Estimates, from a fitted model

Columns: ML-estimated formation enthalpy [eV per atom]; ML-estimated volume per atom [Å³ per atom]; ML-estimated melting point [kelvin]
CuSe2O7: -0.76, 13.97, 710
HBrO3: -0.25, 12.95, 370
Mg(GaH4)2 (#164): 0.00, 13.58, 340
TmBrS: -2.29, 28.0, 1600
InClO: -1.70, 19.05, 1400
HCIN: 0.23, 18.71, 420
Ge3N (#221): 0.16, 17.56, 870
Fe9PbCl3O14: -1.54, 13.45, 1400
Pd6Ge: -0.27, 14.68, 1400
Rb2Hf3Te4I3: -1.18, 33.8, 1300
LiMgH3: -0.32, 9.34, 860
BaSm2ZrRu2O10: -2.79, 13.20, 1900
GaBrO: -1.71, 20.9, 1000
SbP3: -0.03, 21.7, 940
Ga2SiO5: -2.61, 11.00, 1800
K2NaLuCl6: -2.42, 28.0, 990
RbAl3H10: -0.14, 11.74, 670
Na8Er3TiAs7: -0.87, 23.9, 1300
Mn0.1V2Zn0.9O6: -2.26, 11.37, 1100
Mo4As3: -0.29, 16.49, 1800
Rb2Ge2O5: -2.04, 17.78, 1200
CeAl2Zn2 (#139): -0.46, 19.74, 1400
NbAl0.9Cu1.1: -0.30, 14.69, 1600
TlAgS2: -0.19, 25.0, 880